Rh(111) on anti-CdI2-type Ta2C(0001) by ML-r2SCAN+rVV10 (remark: this method failed a lab check) => Young–Dupré contact angle 0 °
BeCdTe2 (space group Amm2) by ML-r2SCAN+rVV10 and r2SCAN => max. longitudinal piezo coefficient e 0.06 C/m2